Estimated by a model fitted to DFT

With surrogate HSE06, we obtain for a pair made of Mn incorporated on the Hf sublattice and Sr incorporated on the Hf sublattice in baddeleyite-type HfO2 an association energy (energy cost of separating the pair) for (Mn_Hf–Sr_Hf)^{4-} from Mn_Hf^{2-} + Sr_Hf^{2-} of -0.69 eV.